These calculated values have been blurred a little, so none is exact

m-hafnium oxide, defect pair of a lanthanum-on-hafnium substitution and a silicon-on-hafnium substitution by approximate HSE (remark: some electrons of La_Hf–Si_Hf(-3) may be the host's own; some electrons of Si_Hf(-2) may be the host's own) => pairing energy (isolated defects minus complex) for (La_Hf–Si_Hf)^3- from La_Hf^- + Si_Hf^2- -0.25 eV